Output of a DFT surrogate for possibly hypothetical materials (not simulated directly).

MnH₂SeBr₂ (space group Cmc2₁, No. 36) by ML-r2SCAN+rVV10 → mean electron effective mass 3.1 m_e
Ti3In5 (space group P21/m), (001) surface by an ML model of the study of adsorption in HSE06+D4 (starting from r2SCAN's structures) → adsorption energy of S by HSE06+D4 -2.02 eV
Ca$_5$SrTe$_6$ (space group C2/m, no. 12) by ML-r2SCAN+rVV10 → bulk modulus 41.0 GPa
Ru$_2$Rh$_4$Pt$_3$(100) surface (space group C2/m, no. 12) by ML-r2SCAN → work function 5.07 eV
TbTe(100) (Fm-3m) grown on ThGe(100) (Fm-3m) by ML-r2SCAN+rVV10 (remark: this method failed a lab check) → work of separation 1.20 J/m²
amorphous SiO2/HfO2 with an oxide layer of 75% Tb and 25% Ti by ML-r2SCAN (remark: a learned potential made the glass; this method failed a lab check; the HfO2 is largely crystalline) → threshold shift -0.299 V
In$_2$AlSb$_3$ (space group Imm2, no. 44), Al hopping between interstitial positions, ion charge: 3, path: the easiest by ML-r2SCAN on a learned potential's paths → migration barrier 0.84 eV
Ag$_3$Sr in contact with a-Al$_2$O$_3$, with 7 interfacial O atoms per nm² by ML-r2SCAN (remark: a learned potential made the glass) → unrelaxed work of separation 2.63 J/m²